Within ML-r2SCAN with HSE06 band edges, the Sn_As defect in monoclinic SrGa₂As₂ [P2/m] (remark: further charges may be stable) is found to have a transition level above valence band (0/-1) of 0.01 eV.

Within ML-HSE, the I_Se defect in orthorhombic Ge₂SeS [Pmc2₁] (remark: further charges may be stable) is found to have a transition level above valence band (0/-1) of 1.38 eV.

Within ML-r2SCAN with HSE06 band edges, the Ir_Nb defect in triclinic Nb₂GaSbIrRh [P1̄] (remark: further charges may be stable) is found to have a transition level above valence band (0/-1) of 0.62 eV.

Tl vacancy in Tl2MgNpS4 [P2/m] was studied in ML-r2SCAN with HSE06 band edges (remark: further charges may be stable), where its transition level above valence band (0/-1) equals 0.07 eV.

Within ML-HSE, N vacancy in SrCa3N2I2 [P3m1] (remark: further charges may be stable) is found to have a transition level above valence band (0/-1) of 3.24 eV.

Interstitial Mo in Mg3MoN4 [Pmn21] was studied in ML-HSE (remark: further charges may be stable), where its transition level above valence band (0/-1) equals 3.67 eV.

Within ML-r2SCAN with HSE06 band edges, the V_Sn defect in orthorhombic RbSnBi [Pnma] (remark: further charges may be stable) is found to have a transition level above valence band (0/-1) of 0.89 eV.

Within ML-DD-RSH-CAM, the Li_Sr defect in monoclinic Sr₂In₂O₅ [C2/m] (remark: further charges may be stable) is found to have a transition level above valence band (0/-1) of 1.77 eV.